Ti4AlAs (space group P4/mcc) | ML-r2SCAN | E_f -0.54 eV per atom